Surrogate-model predictions

crystal & method & remark & result \\
\hline
Mg$_{2}$SiO$_{4}$ (010)/TiO$_{2}$ (100) (P4$_{2}$/mnm) junction & ML-estimated r²SCAN+rVV10 & - & interface separation energy 1.61 J/m^2 \\
cubic TaN (100)/Rh$_{2}$P (100) junction & ML-estimated r²SCAN+rVV10 & - & interface separation energy 3.96 J/m^2 \\
R-3m MoB2(10-14) on P63/mmc BaAgP(0001) & ML-estimated r²SCAN+rVV10 & this method failed a lab check: work of separation & interface separation energy 1.12 J/m^2 \\
Hf$_{5}$Si$_{3}$ (10$\bar{1}$0)/BiAlO$_{3}$ (11$\bar{2}$0) junction & ML-estimated r²SCAN+rVV10 & this method failed a lab check: work of separation & interface separation energy 4.12 J/m^2 \\
Cmcm NiB(010) on Pm-3m SrHg(100) & ML-estimated r²SCAN+rVV10 & - & interface separation energy 2.08 J/m^2 \\
tetragonal HfO$_{2}$ (100)/GaF$_{3}$ (01$\bar{1}$2) junction & ML-estimated r²SCAN+rVV10 & - & interface separation energy 0.88 J/m^2 \\
Fm-3m Ir(100) on I-4 ZnAl2Se4(100) & ML-estimated r²SCAN+rVV10 & this method failed a lab check: work of separation & interface separation energy 2.39 J/m^2 \\
Co(0001) on N-ended Ta2N(0001) (ε-Fe2N structure) & ML-estimated r²SCAN+rVV10 & this method has passed no lab check, and failed one on pairs that react & work of interfacial separation per unit area 2.94 J/m^2 \\
HfTe$_{3}$ (001)/tetragonal MoO$_{2}$ (100) junction & ML-estimated r²SCAN+rVV10 & - & interface separation energy 0.35 J/m^2 \\
BiGaO$_{3}$ (010)/IrF$_{3}$ (01$\bar{1}$2) junction & ML-estimated r²SCAN+rVV10 & - & interface separation energy 0.77 J/m^2 \\
UO$_{3}$ (100)/Cu$_{2}$ZnSnSe$_{4}$ (100) junction & ML-estimated r²SCAN+rVV10 & - & interface separation energy 0.7 J/m^2 \\
Cmcm ScGe(010) on Pnnm PtGe2(010) & ML-estimated r²SCAN+rVV10 & - & interface separation energy 1.88 J/m^2 \\